# Output of a DFT surrogate for known or invented materials (not simulated directly)

When CdB7 (Imma) is calculated with an ML model of an optimally tuned hybrid, the estimated band gap is 1.79 eV. When a pair of Te_Hg and Hg_Te antisite defects in ordered HgTe0.25Se0.75 (I-42m) (charge: 0) is calculated with ML-r2SCAN+rVV10, the formation energy of a close antisite pair is 2.42 eV.